Machine-learning estimates, not calculations

We ran estimated HSE06 hybrid DFT on an O–K defect pair (Oᵢ–Kᵢ) in quartz (O₂Si) (#154) and found that its binding energy (positive if they attract) (Fermi level at the valence band's top) is -0.76 eV.
When a Na–Ca defect pair (Naᵢ–Ca_Al) in α-Al₂O₃ (#167) is calculated with surrogate HSE06 hybrid DFT, the binding energy (positive if they attract) (Fermi level at the valence band's top) is -0.16 eV.